Estimated by a model fitted to DFT

* Ta (110) on top of Nb2C (01−11): ML-predicted r2SCAN+rVV10 (remark: this method has passed no lab check, and failed one on pairs that react) work of separation 4.43 J/m²
* Fm-3m MgSe(100) on P63mc GaN(10-10): ML-predicted r2SCAN+rVV10 work of separation 1.03 J/m²
* Ba2CaWO6 (112) on top of Sc2Te3 (001): ML-predicted r2SCAN+rVV10 work of separation 0.98 J/m²
* Ni3P (110) on top of BaF2 (111): ML-predicted r2SCAN+rVV10 (remark: this method failed a lab check: work of separation) work of separation 0.49 J/m²
* NiMnSb (111) on top of Al (100): ML-predicted r2SCAN+rVV10 work of separation 2.61 J/m²
* LaPd3 (100) on top of VIr3 (110): ML-predicted r2SCAN+rVV10 work of separation 4.19 J/m²
* HfIr3 (111) on top of PdSb2 (100): ML-predicted r2SCAN+rVV10 work of separation 2.54 J/m²
* P63mc AlN(10-10) on P63/mmc BaNiO3(10-10): ML-predicted r2SCAN+rVV10 work of separation 0.87 J/m²
* YCo5 (10-10) on top of AgInTe2 (110): ML-predicted r2SCAN+rVV10 (remark: this method failed a lab check: work of separation) work of separation 1.9 J/m²
* Fm-3m Rb2PbCl6(111) on Fm-3m SrF2(111): ML-predicted r2SCAN+rVV10 work of separation 0.35 J/m²
* MoSi2 (101) on top of KLaS2 (10-11): ML-predicted r2SCAN+rVV10 (remark: this method failed a lab check: work of separation) work of separation 0.9 J/m²
* Rb2S3 (110) on top of AgCu2PS4 (010): ML-predicted r2SCAN+rVV10 work of separation 0.45 J/m²
* PrMg2 (111) on top of B6P (0001): ML-predicted r2SCAN+rVV10 (remark: this method failed a lab check: work of separation) work of separation 3.27 J/m²
* Ba2Nb5O9 (001) on top of La2O2S (0001): ML-predicted r2SCAN+rVV10 (remark: this method failed a lab check: work of separation) work of separation 1.03 J/m²
* Pm-3m TbHg(100) on Fd-3m MgIn2S4(100): ML-predicted r2SCAN+rVV10 (remark: this method failed a lab check: work of separation) work of separation 3.23 J/m²
* TiN (100) on top of MgAl2O4 (100): ML-predicted r2SCAN+rVV10 (remark: this method failed a lab check: work of separation) work of separation 1.89 J/m²